Q: What does ML-r2SCAN+rVV10, quasi-harmonic to first order give for Li6Zn3Ge3Te16S10 (I-42m, No. 121)?
A: The mean linear thermal expansion at 300 K by r2SCAN is 15 10⁻⁶/K.

Q: What does ML-r2SCAN with hybrid band edges give for amorphous Zr0.7Al0.3O1.13N0.48 on GaN (remark: a learned potential made the glass; this method failed a lab check)?
A: The electron barrier is 0.9 eV.